{"compound": "interface between a-Si₀.₉Hf₀.₁O₂ and InAs", "method": "ML-r2SCAN with hybrid band edges", "remark": "a learned potential made the glass; this method failed a lab check", "band offset CBM(Si₀.₉Hf₀.₁O₂) − CBM(InAs) [eV]": 5.1}